Estimates from a network trained on simulations for known or invented materials

Ti<sub>2</sub>NbIn (P4/mmm) | ML-DFT-r2SCAN | enthalpy of formation: -0.2 eV/atom
ZnCN<sub>2</sub> (I-42d), substitutional lithium on the zinc site | ML-DFT-HSE06 (remark: further charges may be stable) | acceptor ionization energy (-1/0): 0.6 eV